Surrogate-model predictions

## carbon (space group Fd-3m), (Si_C–Au_C) defect complex
ML-HSE06 results
Eb for Au_C[0] + Si_C[0] ⇌ (Au_C–Si_C)[0] (energy released on pairing): 1.1 eV

## monoclinic hafnia (space group P2_1/c), (V_O–B_Hf) defect complex
surrogate HSE06 results
remark: shallow levels aren't counted
donor level (+/0) below Ec: 1.36 eV

## cadmium telluride, V_Cd-mediated C_Cd diffusion, charge state 0
ML-HSE06 results
migration barrier: 2.3 eV

## monoclinic zirconium dioxide, (Si_Zr–Se_O) defect complex
ML-HSE06 results
remark: shallow levels aren't counted
transition level (2+/0) above Ev: 1.8 eV

## alpha-quartz germania, (K_Ge–As_O) defect complex
ML-estimated HSE06 results
Eb for As_O[2+] + K_Ge[+] ⇌ (As_O–K_Ge)[3+] (energy released on pairing): 6.9 eV

## sapphire (aluminum oxide), (N_i–Li_i) defect complex
surrogate HSE06 results
remark: shallow levels aren't counted
transition level (4+/3+) above Ev: 0.09 eV

## Si (space group Fd-3m), Ge migration by the interstitial mechanism, diamond-cubic, charge -2
surrogate r2SCAN results
migration barrier: 0.81 eV

## beta-Ga2O3 (space group C2/m), C on Ga's site next to Sn on Ga's site
ML-estimated HSE06 results
remark: shallow levels aren't counted
transition level (2+/0) above Ev: 3.82 eV

## gallium(III) phosphide, diffusion of interstitial Ta, charge state +2
ML-predicted r2SCAN results
migration barrier: 1.83 eV

## rutile SnO2 (space group P42/mnm), Ca on Sn's site next to Ta on Sn's site
surrogate HSE06 results
remark: shallow levels aren't counted
donor level (+/0) above Ev: 0.46 eV

## CuAu-I ordered In0.5Ga0.5As (space group P-4m2), (Li_In–Al_Ga) defect complex, modeled as an ordered alloy
estimated HSE06 results
Eb for neutral pair from neutral constituents (energy released on pairing): 0.03 eV

## sinoite (disilicon dinitride oxide), (Se_N–F_O) defect complex
surrogate HSE06 results
remark: shallow levels aren't counted
transition level (0/2−) above Ev: 5.55 eV

## indium gallium zinc oxide InGaZnO<sub>4</sub> (space group P2/m, no. 10), defect pair of a lanthanum atom occupying a gallium lattice site and a boron atom occupying a zinc lattice site, modeled as an ordered alloy
ML-predicted HSE06 results
Eb for B_Zn[+] + La_Ga[+] ⇌ (B_Zn–La_Ga)[2+] (energy released on pairing): 0.42 eV

## 4H-SiC (space group P63mc), Ge on Si's site next to Pd on C's site
ML-HSE06 results
Eb for neutral pair from neutral constituents (energy released on pairing): 0.12 eV

## orthorhombic yttrium trifluoride, diffusion of interstitial Sn, charge state +2
ML-predicted r2SCAN results
migration barrier: 1.37 eV

## zinc(II) selenide, (Li_Zn–Li_Zn) defect complex
ML-predicted HSE06 results
Eb for neutral pair from neutral constituents (energy released on pairing): -0.1 eV